Q: What does ML-r²SCAN+rVV10 give for AuNiAs2 (No. 65)?
A: The reflectivity for light of wavelength 633 nm is 61.2 %.

Task: estimate the ML-r2SCAN meta-GGA result for CaFe5Bi3 (No. 11).
Answer: reflectivity for light of wavelength 633 nm 50.7 %

Task: estimate the ML-r2SCAN meta-GGA result for Sc5Mg2Zn2Ni (No. 127).
Answer: reflectivity for light of wavelength 633 nm 56.3 %

Task: estimate the ML-r2SCAN meta-GGA result for Sr2Th2Nb3Pt (No. 12).
Answer: reflectivity for light of wavelength 633 nm 56.6 %

Task: estimate the ML-r2SCAN meta-GGA result for Hf6Mn10Nb3Rh2Pb3 (R-3m).
Answer: reflectivity for light of wavelength 633 nm 55.0 %

Q: What does ML-r2SCAN meta-GGA give for Sr3RhPdIn3Ge (No. 174)?
A: The reflectivity for light of wavelength 633 nm is 55.5 %.

Q: What does ML-r2SCAN meta-GGA give for PdIrCu6 (No. 123)?
A: The reflectivity for light of wavelength 633 nm is 63.6 %.

Task: estimate the ML-r²SCAN+rVV10 result for La6As2Te3Se (C2/m).
Answer: reflectivity for light of wavelength 633 nm 14.2 %

Q: What does ML-r2SCAN meta-GGA give for Ti2TaPt (No. 113)?
A: The reflectivity for light of wavelength 633 nm is 67.2 %.

Q: What does ML-r2SCAN meta-GGA give for Sc10In5Pd3Rh2 (No. 63)?
A: The reflectivity for light of wavelength 633 nm is 48.1 %.

Task: estimate the ML-r2SCAN meta-GGA result for Ba2PdPt2 (No. 71).
Answer: reflectivity for light of wavelength 633 nm 43.9 %

Task: estimate the ML-r2SCAN meta-GGA result for Ca2La6Al22Sn4Pd3Pt3 (No. 139).
Answer: reflectivity for light of wavelength 633 nm 51.1 %

Q: What does ML-r2SCAN meta-GGA give for PdCu7Zn4 (P-1)?
A: The reflectivity for light of wavelength 633 nm is 83.9 %.

Q: What does ML-r2SCAN meta-GGA give for Mg6NiTe2Pd12Pt2 (No. 8)?
A: The reflectivity for light of wavelength 633 nm is 59.3 %.

Task: estimate the ML-r2SCAN meta-GGA result for Sr3Cu2Au4 (No. 12).
Answer: reflectivity for light of wavelength 633 nm 48.0 %

Q: What does ML-r2SCAN meta-GGA give for Ba7La9InSi22 (No. 123)?
A: The reflectivity for light of wavelength 633 nm is 46.3 %.

Task: estimate the ML-r2SCAN meta-GGA result for Au3Ag2Bi8 (No. 10).
Answer: reflectivity for light of wavelength 633 nm 73.3 %

Q: What does ML-r2SCAN meta-GGA give for Sc5Ge2Ru2Ag (No. 127)?
A: The reflectivity for light of wavelength 633 nm is 50.7 %.

Task: estimate the ML-r2SCAN meta-GGA result for Pd4Ni (No. 71).
Answer: reflectivity for light of wavelength 633 nm 72.3 %

Task: estimate the ML-r2SCAN meta-GGA result for LaRu2Sb2 (I4/mmm).
Answer: reflectivity for light of wavelength 633 nm 46.8 %

Task: estimate the ML-r2SCAN meta-GGA result for Rh3CuPt4 (No. 12).
Answer: reflectivity for light of wavelength 633 nm 78.7 %

Q: What does ML-r2SCAN meta-GGA give for Ti10SnPd3S20 (No. 194)?
A: The reflectivity for light of wavelength 633 nm is 37.2 %.

Task: estimate the ML-r2SCAN meta-GGA result for CaIn2Mg2 (No. 139).
Answer: reflectivity for light of wavelength 633 nm 67.0 %

Task: estimate the ML-r2SCAN meta-GGA result for N3PdIn3Si2 (P-62m).
Answer: reflectivity for light of wavelength 633 nm 37.2 %

Task: estimate the ML-r2SCAN meta-GGA result for Ba4AgIn2 (No. 139).
Answer: reflectivity for light of wavelength 633 nm 49.6 %

Q: What does ML-r2SCAN meta-GGA give for SrAu4CuSn2 (No. 166)?
A: The reflectivity for light of wavelength 633 nm is 66.2 %.

Q: What does ML-r2SCAN meta-GGA give for Al7Ge2 (No. 166)?
A: The reflectivity for light of wavelength 633 nm is 88.3 %.

Task: estimate the ML-r2SCAN meta-GGA result for Sc3Au2Ga3 (No. 63).
Answer: reflectivity for light of wavelength 633 nm 52.0 %

Task: estimate the ML-r2SCAN meta-GGA result for CaZn2Ga4CoRh4 (No. 1).
Answer: reflectivity for light of wavelength 633 nm 57.3 %

Q: What does ML-r2SCAN meta-GGA give for Ca2Au3Si2 (No. 12)?
A: The reflectivity for light of wavelength 633 nm is 52.3 %.

Task: estimate the ML-r2SCAN meta-GGA result for Ca2NiPtN (No. 123).
Answer: reflectivity for light of wavelength 633 nm 54.4 %

Task: estimate the ML-r2SCAN meta-GGA result for La9Ta6Ti4O27 (No. 34).
Answer: reflectivity for light of wavelength 633 nm 30.8 %